## CaGeSiO5 (C2/c), Tb on Ge's site
ML-HSE06 results
remark: further charges may be stable; 4f levels left out
acceptor ionization energy (−/0): 1.03 eV

## (100)-oriented cubic beryllium selenide surface (F-43m), from the bulk band edges
ML-r2SCAN results
VBM depth below vacuum: 5.86 eV